Q: What does ML-r²SCAN+rVV10 give for the intermetallic Lu5Pt3(10-10) surface [P63/mcm, No. 193]?
A: The E_surf is 1.4 J/m2.

Q: What does ML-r²SCAN+rVV10 with HSE06 band edges give for the rhombohedral CrI3 (0001)/tetragonal CuGaS2 (110) interface?
A: The valence band lineup (film measured from the substrate) is -0.1 eV.

Q: What does ML-r²SCAN+rVV10 with HSE06 band edges give for Se on Ge's site in Rb2GeSe3 [P-1] (in the growth that favours it most) (remark: further charges may be stable)?
A: The ΔHf (EF = E_VBM + Eg/2) is 0.9 eV.

Task: estimate the ML-HSE06 result for the C6H8CdBr2N4(001) surface [C2/c, No. 15] (from the bulk band edges).
Answer: E_vac − E_VBM 6.8 eV

Q: What does ML-r2SCAN give for intermetallic LaYGa2 [P4/mmm, No. 123]?
A: The predicted VBM–CBM gap is 0.0 eV.

Q: What does ML-r2SCAN give for the calcium hafnium indium oxide Ca10HfIn6O21 [I23, No. 197]?
A: The predicted VBM–CBM gap is 2.7 eV.

Task: estimate the ML-GW (G₀W₀@r²SCAN) result for Hg1 Rb2 S1 Si1 Te4 [Cm, No. 8].
Answer: predicted VBM–CBM gap 2.1 eV

Task: estimate the ML-r2SCAN result for the intermetallic Nb6PtPb(111) surface [Pm-3, No. 200].
Answer: E_surf 2.0 J/m2

Q: What does ML-r²SCAN+rVV10 give for a-Al0.49Ta0.27Si0.13Hf0.11O1.89 (remark: a learned potential made the glass)?
A: The energy of formation is -3.2 eV atom⁻¹.

Task: estimate the ML-HSE06 result for a hydrogen interstitial in copper tantalum niobium selenide Cu6TaNbSe8 [F-43m, No. 216] (remark: further charges may be stable).
Answer: ε(1+/0) − Ev 1.0 eV

Q: What does ML-r2SCAN give for the (Mg_Zn + Zn_Mg) defect complex in intermetallic ScMgZn [P-62m, No. 189] (charge: 0)?
A: The E_f (close antisite pair) is 0.7 eV.

Task: estimate the ML-DD-RSH-CAM result for K on Sc's site in KScO2 [R-3m] (remark: further charges may be stable).
Answer: ε(1+/0) − Ev 1.4 eV

Task: estimate the ML-r²SCAN with HSE06 band edges result for a fluorine-for-oxygen substitution in barium neptunium gallium oxide Ba2NpGaO6 [C2/c, No. 15] (remark: further charges may be stable).
Answer: ε(1+/0) − Ev 2.2 eV

Q: What does ML-r²SCAN+U and HSE06 give for Co3 O16 P4 Sb1 [Pm, No. 6]?
A: The optical permittivity ε_opt is 3.6.

Q: What does ML-r²SCAN with HSE06 band edges give for a TiNiGa contact on In2AsP (110) (remark: this method failed a lab check)?
A: The n-type Schottky barrier is -0.2 eV.

Task: estimate the ML-r2SCAN result for the barium tin oxide Ba2SnO4 [P42/ncm, No. 138] (T = 300 K).
Answer: lattice thermal conductivity κl in the absence of isotopic disorder 3 W m-1 K-1

Task: estimate the ML-r²SCAN with HSE06 band edges result for a Ti3Au contact on GaN (10-10) (remark: this method failed a lab check).
Answer: n-type Schottky barrier 0.7 eV

Q: What does ML-r²SCAN+rVV10 with HSE06 band edges give for monolayer MoSSe (S side down) on In(101) (remark: this method failed a lab check)?
A: The n-type Schottky barrier is 0.2 eV.

Task: estimate the ML-r2SCAN result for Ga2 O7 Si2 [Fdd2, No. 43].
Answer: static dielectric constant κ 7

Task: estimate the ML-r2SCAN result for CaMg3BeB15 [Pm].
Answer: B0 155 GPa

Q: What does ML-r²SCAN+rVV10 give for Au2 S3 Se1 Ti2 [P-3m1, No. 164]?
A: The predicted VBM–CBM gap is 0.0 eV.

Task: estimate the ML-r2SCAN result for Ga at infinite dilution in Ti [P63/mmc, No. 194].
Answer: enthalpy of solution from the pure element -1.1 eV

Q: What does ML-DD-RSH-CAM give for a potassium-on-germanium antisite defect in Ge4 K3 Na1 O6 [R3, No. 146] (remark: further charges may be stable)?
A: The ε(1+/0) − Ev is 0.6 eV.

Q: What does ML-r2SCAN give for Na8Fe2Te3S3 [Cc]?
A: The enthalpy of formation is -1.0 eV atom⁻¹.

Q: What does ML-HSE06 give for the gadolinium yttrium gallium oxide Gd7YGa8O24 [Cm, No. 8]?
A: The predicted VBM–CBM gap is 5.8 eV.

Q: What does ML-r2SCAN give for the intermetallic Ca3InGa2(201) surface [P4/mmm, No. 123]?
A: The E_surf is 0.8 J/m2.

Q: What does an ML model of a dielectric-dependent hybrid+SOC give for β-Al0.25In0.25Ga1.5O3/β-Al1.5In0.5O3 on β-Al1.25Ga0.75O3(001) (remark: this method failed a lab check)?
A: The conduction band lineup (second layer measured from the first layer) is 0.8 eV.

Q: What does ML-r²SCAN+rVV10 with HSE06 band edges give for the trigonal Cs2PtC2 (10-10)/tetragonal BaO2 (001) interface?
A: The valence band lineup (film measured from the substrate) is 3.3 eV.

Task: estimate the ML-r2SCAN result for Sc at infinite dilution in Au [Fm-3m, No. 225].
Answer: enthalpy of solution from the pure element -2.5 eV

Task: estimate the ML-r²SCAN+rVV10 result for 1L MoSSe (S side down) in contact with Al (100).
Answer: unrelaxed interfacial cleavage energy 0.5 J/m2

Q: What does ML-r2SCAN give for Ag21 Mg21 Pd20 Sc4 Y4 [I4/mmm, No. 139]?
A: The B0 is 92 GPa.

Task: estimate the ML-r²SCAN+rVV10 result for amorphous Fe58P18Sr17Si7 oxide (remark: a learned potential made the glass).
Answer: E 67 GPa